{"formula": "C10H12ClNO3", "sg": "P21", "xc": "ML-G0W0 with spin-orbit coupling", "estimated VBM–CBM gap [eV]": 6.2}
{"formula": "orthorhombic Mn₅NbAlZn₂O₁₄", "sg": "Fmm2, No. 42", "xc": "ML-hybrid DFT (HSE06)", "estimated VBM–CBM gap [eV]": 1.9}
{"formula": "tetragonal Mg₉Se₈Cl₂", "sg": "P4̄m2, No. 115", "xc": "ML-hybrid DFT (HSE06)", "estimated VBM–CBM gap [eV]": 3.4}
{"formula": "orthorhombic Zn₃In₅Ni₂F₃₀", "sg": "Amm2, No. 38", "xc": "ML-hybrid DFT (HSE06)", "estimated VBM–CBM gap [eV]": 2.0}
{"formula": "monoclinic Nd₂(XeF₂)₅(AsF₆)₆", "sg": "C2/m, No. 12", "xc": "ML-hybrid DFT (HSE06)", "remark": "4f levels left out", "estimated VBM–CBM gap [eV]": 4.9}
{"formula": "orthorhombic Y₁₀Sc₅Co₂Sb₄As₂", "sg": "Pmmm, No. 47", "xc": "ML-hybrid DFT (HSE06)", "estimated VBM–CBM gap [eV]": 0.0}
{"formula": "tetragonal Rb₂₄HgMg₇I₄₀", "sg": "I4̄m2, No. 119", "xc": "ML-HSEsol", "estimated VBM–CBM gap [eV]": 3.1}
{"formula": "Cs2CaMgSb2", "sg": "P-4m2", "xc": "ML-hybrid DFT (HSE06)", "estimated VBM–CBM gap [eV]": 1.8}